Estimates for ideal, clean interfaces

- Sr (0001) grown on YScO3 (110): surrogate r²SCAN+rVV10 (remark: this method failed a lab check: work of separation) ideal work of separation (W_sep) 1.24 J/m2
- Pa (110) grown on ScSb (100): surrogate r²SCAN+rVV10 ideal work of separation (W_sep) 2 J/m2